At the ML-r2SCAN with spin–orbit coupling level, K$_{2}$Cu$_{2}$HfTe$_{4}$ (C222) shows an electronic band gap at the r2SCAN+SOC level of 1.4 eV.
At the ML-r2SCAN with spin–orbit coupling level, Nb3SeO6Cl (P3m1) shows an electronic band gap at the r2SCAN+SOC level of 1.6 eV.
According to ML-r2SCAN with spin–orbit coupling, Rb$_{2}$ZnI$_{4}$ (rubidium tetraiodozincate) (P2$_{1}$/c) has an electronic band gap at the r2SCAN+SOC level of 3.6 eV.
According to ML-r2SCAN with spin–orbit coupling, Si$_{3}$As$_{3}$PbS$_{2}$O$_{3}$ (C2/m) has an electronic band gap at the r2SCAN+SOC level of 0.7 eV.
According to ML-r2SCAN with spin–orbit coupling, ScH$_{2}$Cl$_{5}$ (P1) has an electronic band gap at the r2SCAN+SOC level of 3.9 eV.
According to ML-r2SCAN with spin–orbit coupling, Na$_{3}$GaNb$_{2}$O$_{8}$ (P-3m1) has an electronic band gap at the r2SCAN+SOC level of 4.8 eV.
At the ML-r2SCAN with spin–orbit coupling level, Ag$_{2}$ZnI$_{3}$Br (Cm) shows an electronic band gap at the r2SCAN+SOC level of 2.1 eV.
According to ML-r2SCAN with spin–orbit coupling, TaH$_{6}$P$_{2}$Al$_{2}$Br$_{3}$ (P-1) has an electronic band gap at the r2SCAN+SOC level of 1.4 eV.
At the ML-r2SCAN with spin–orbit coupling level, H23C21S2NO3 (P2/c) shows an electronic band gap at the r2SCAN+SOC level of 2.5 eV.
At the ML-r2SCAN with spin–orbit coupling level, NaSbH$_{8}$C$_{8}$I$_{6}$ (Amm2) shows an electronic band gap at the r2SCAN+SOC level of 1.3 eV.
According to ML-r2SCAN with spin–orbit coupling, O$_{12}$H$_{12}$Br$_{2}$N$_{2}$Zn (P-1) has an electronic band gap at the r2SCAN+SOC level of 4.3 eV.
According to ML-r2SCAN with spin–orbit coupling, Ra3Sr4Ca8Au6O24 (I4/mmm) has an electronic band gap at the r2SCAN+SOC level of 1.7 eV.